At the ML-r2SCAN meta-GGA level, ScZn₁₂ on a Si(001) substrate, with interfacial B shows an interface energy of 0.97 J/m².